A fitted model's guesses for materials that may not exist:

Within ML-r2SCAN meta-GGA, RbNbV2O8 (Pnma) is found to have a distance to the next conduction band of 0.0 eV. Mg2O6RuSb (R3, no. 146) (T/K = 300) was studied in ML-r²SCAN+U, where its isochoric heat capacity equals 2.9 MJ/(m³ K).